{"formula": "a-Ge8Sb19Se49Te24", "xc": "ML-r²SCAN+D3", "remark": "a learned potential made the glass", "predicted gap without tail states [eV]": 1.2}
{"formula": "Ti2Ni2BaO7", "sg": "P2_1", "xc": "ML-r²SCAN+U", "remark": "without LO-TO splitting", "highest zone-center phonon frequency [cm⁻¹]": 795}
{"formula": "a-Y0.51Si0.4Sc0.09O1.7", "xc": "an ML model of a learned potential", "density [g/cm³]": 4.0}
{"formula": "SrTiO3/K0.5Na0.5SbO3 heterostructure, pseudomorphic on NdScO3(001)", "xc": "an ML model of a dielectric-dependent hybrid with spin–orbit coupling", "remark": "this method failed a lab check", "electron barrier from the first layer into the second [eV]": -2.0}
{"formula": "La2AsI2 in bilayer form", "xc": "ML-r²SCAN+rVV10", "remark": "this method failed a lab check", "work of separation [J/m²]": 0.21}
{"formula": "AlGaN2 (10-10)/PdCoO2 interface", "xc": "ML-r²SCAN with HSE06 band edges", "remark": "this method failed a lab check", "electron barrier [eV]": 2.4}
{"formula": "a-Y0.81W0.19O1.785", "xc": "ML-r²SCAN with HSE06's shift", "remark": "a learned potential made the glass; this method failed a lab check", "predicted Tauc gap [eV]": 4.3}
{"formula": "InAs/In0.5Al0.5As0.5625Sb0.4375 heterostructure, pseudomorphic on GaSb(001)", "xc": "ML-HSE06 with spin–orbit coupling", "remark": "this method failed a lab check", "hole barrier from the first layer into the second [eV]": -0.1}